Machine-learning estimates, not calculations

Crystal	Theory	Remark	Work of separation [J/m²]
cubic NdMg₂(111) on a cubic Tl₂PtCl₆(111) substrate	ML-estimated r2SCAN+rVV10	this method failed a lab check: work of separation	2.22
cubic K₃OI(100) on a cubic NaF(100) substrate	ML-estimated r2SCAN+rVV10	-	0.43
P63/mmc Zr(10-10) on Pnma PdGe(101)	ML-estimated r2SCAN+rVV10	-	3.58
P-3m1 Ge2Sb2Te5(0001) on F-43m CdS(111)A	ML-estimated r2SCAN+rVV10	-	0.32